Surrogate-model predictions

estimated r2SCAN+rVV10 predicts that Pm-3m Sc3InN(100) on P4/mmm NbIr(101) has a work of separation (WoS) of 3.31 J/m².
estimated r2SCAN+rVV10 predicts that a trigonal BaZnO₂(101̄2)/orthorhombic SiSe₂(010) stack has a work of separation (WoS) of 0.38 J/m².